Predictions of a model fitted to DFT for materials that may not exist (not calculations).

ML-r²SCAN+rVV10 run on P4/mcc NbTe4(111) on P21/c ZrO2(110) (remark: this method failed a lab check) finished: W_sep = 0.52 J/m^2
ML-r²SCAN+rVV10 run on P4/mmm platinum manganese (101)/P6₃mc cadmium selenide (101̄0) interface (remark: this method failed a lab check) finished: W_sep = 1.30 J/m^2
ML-r²SCAN+rVV10 run on R3̄m sodium yttrium sulfide (0001)/P4mm lead titanate (100) interface (remark: this method failed a lab check) finished: W_sep = 0.82 J/m^2
ML-r²SCAN+rVV10 run on Fm3̄m barium oxide (100)/Pnma titanium monosilicide (210) interface (remark: this method failed a lab check) finished: W_sep = 1.19 J/m^2
ML-r²SCAN+rVV10 run on R3̄m Bi₄Se₃(0001)/F4̄3m gallium nitride (110) interface (remark: this method failed a lab check) finished: W_sep = 0.56 J/m^2
ML-r²SCAN+rVV10 run on P-6m2 NbN(10-10) on Pnma SrCO3(100) (remark: this method failed a lab check) finished: W_sep = 0.59 J/m^2
ML-r²SCAN+rVV10 run on Pm3̄m barium zirconate (100)/F4̄3m indium arsenide (110) interface, fit 2 (remark: this method failed a lab check) finished: W_sep = 0.57 J/m^2
ML-r²SCAN+rVV10 run on I4/mcm pentamolybdenum trisilicide (100)/Pnma beryllium aluminate (101) interface (remark: this method failed a lab check) finished: W_sep = 2.00 J/m^2